Machine-learning estimates, not calculations

estimated r²SCAN+rVV10 run on Ti3AlC2 (0001) [P63/mmc] deposited on TaSi2 (10-10) [P6422] finished: work of separation = 3.98 J/m²
estimated r²SCAN+rVV10 run on Pd4S (001) [P-421c] deposited on NiGe (011) [Pnma] finished: work of separation = 3.53 J/m²
estimated r²SCAN+rVV10 run on NiB (010) [Cmcm] deposited on Au (111) [Fm-3m] finished: work of separation = 2.46 J/m²
estimated r²SCAN+rVV10 run on Th (110) [Fm-3m] deposited on Sc2O3 (110) [Ia-3] (remark: this method failed a lab check: work of separation) finished: work of separation = 2.15 J/m²
estimated r²SCAN+rVV10 run on PdSi (101) [Pnma] deposited on PbS (100) [Fm-3m] (remark: this method failed a lab check: work of separation) finished: work of separation = 0.99 J/m²
estimated r²SCAN+rVV10 run on P4/nmm HfSiS(001) on C2/m Al2O3(100) (remark: this method failed a lab check: work of separation) finished: work of separation = 0.37 J/m²
estimated r²SCAN+rVV10 run on Be (0001) on a β-YF3-type YF3 (001) substrate (remark: this method failed a lab check: a work of adhesion's change between two substrates) finished: work of separation = 0.53 J/m²
estimated r²SCAN+rVV10 run on SiSe2 (010) [Ibam] deposited on LaOBr (001) [P4/nmm] finished: work of separation = 0.32 J/m²